Estimates for ideal, clean interfaces

Ir3Ge7(100)/ThRh3(100) interface by estimated r2SCAN+rVV10 → W_sep 4.55 J/m^2
ScPt3(111)/SrNb4O6(001) interface by estimated r2SCAN+rVV10 → W_sep 1.82 J/m^2
Ru(10-10)/NdGa2(0001) interface by estimated r2SCAN+rVV10 → W_sep 4.18 J/m^2
tetragonal YSi2(103)/Co2MnSi(211) interface by estimated r2SCAN+rVV10 → W_sep 3.22 J/m^2
AlInN2(010) [wurtzite (10-10)]/BiOBr(001) interface by estimated r2SCAN+rVV10 → W_sep 0.4 J/m^2
Sn(100)/Pt(100) interface by estimated r2SCAN+rVV10 → W_sep 3.68 J/m^2
TiGe2(001)/SnO2(101) interface by estimated r2SCAN+rVV10 (remark: this method failed a lab check: work of separation) → W_sep 2.2 J/m^2
Na2HgO2(001)/cubic CdS(110) interface by estimated r2SCAN+rVV10 → W_sep 0.35 J/m^2
CoSi2(110)/KYS2(10-11) interface by estimated r2SCAN+rVV10 (remark: this method failed a lab check: work of separation) → W_sep 0.8 J/m^2
Re-ended ReB2(0001) (rhenium diboride structure)/CoAl(110) interface by estimated r2SCAN+rVV10 (remark: this method has passed no lab check, and failed one on pairs that react) → W_sep 4.8 J/m^2
P63/mmc Mo2GaC(0001) on P-3m1 SnS2(0001) by estimated r2SCAN+rVV10 (remark: this method failed a lab check: work of separation) → W_sep 3.01 J/m^2
RuSi(110) (caesium chloride structure)/La(111) interface by estimated r2SCAN+rVV10 (remark: this method has passed no lab check, and failed one on pairs that react) → W_sep 2.74 J/m^2
PtGeSe(010)/CsF(110) interface by estimated r2SCAN+rVV10 → W_sep 0.29 J/m^2
P-62m TaN(10-10) on Pmn21 Cu2CdSiS4(110) by estimated r2SCAN+rVV10 (remark: this method failed a lab check: work of separation) → W_sep 1.91 J/m^2
Pd2Si(11-21)/BaAg2(011) interface by estimated r2SCAN+rVV10 → W_sep 1.75 J/m^2
LaTe(100)/CuAu(110) interface by estimated r2SCAN+rVV10 → W_sep 1.74 J/m^2